All results below come from a machine-learned surrogate that estimates what the named method would give; none is a calculation or measurement. Some random noise has been added.

Modelling the O_i defect at the junction of Zn (hcp) and Si(001) (remark: an idealized interface) with ML-predicted r2SCAN, one finds that the interfacial segregation energy is -0.6 eV.
For Mg substituting for Si at the interface of Si(111) with an overlayer of WC (remark: an idealized interface), the interface segregation energy (referenced to the dopant inside the semiconductor, negative if the best interface site attracts it) at the ML-predicted r2SCAN level of theory is -3.7 eV.
Note that the ML-predicted HSE06 binding energy for the Br_S substitutional defect adjacent to interstitial Cu in ZnS (F-43m) (remark: all defects neutral) is 0.6 eV.
Using ML-predicted HSE06, we find that the binding energy (energy released when two neutral defects form a neutral pair) for the nearest-neighbour configuration of an extra Pd atom between lattice sites and Cu substituting for Ge in Ge is about 1.5 eV.
Using ML-predicted HSE06, we find that the pair binding energy (energy of the isolated neutral defects minus that of the neutral pair) for a pair of adjacent defects in SiGe, ordered as zinc blende (the real alloy is random) comprising substitutional S on the Ge site and the Ta interstitial is 1.21 eV.
The ML-predicted r2SCAN functional places the dopant segregation energy for Na at an interstitial site at the Zr2Si (relaxed from COD 2310931)/Si(111) interface (remark: an idealized interface) at -0.3 eV.
ML-predicted HSE06 predicts the pairing energy (isolated neutral defects minus neutral pair, positive if bound) for ZnSe with interstitial Fe sitting right next to Al occupying one Zn site to be 0.74 eV.
[ML-predicted HSE06] The neutral-pair binding energy (positive when the pair is more stable than its separate neutral parts) for an interstitial vanadium atom next to an extra Cr atom between lattice sites in GeO2 (P42/mnm) is 0.6 eV.
The ML-predicted HSE06 value of the defect-pair binding energy for the 1NN complex of one P atom in place of a host Ge atom with one Au atom in an interstitial position in rutile GeO2 (remark: all defects neutral) is 2.44 eV.
